Surrogate-model predictions for possibly hypothetical materials.

Calculations on MgSc2Al3 [No. 160] with ML-r2SCAN yield a crystal density of 2.8 g/cm³.
With ML-r²SCAN+rVV10 shifted to the HSE06 gap, we obtain for CaCeIn2Br6 [R-3] an ordinary refractive index at 589 nm of 2.0.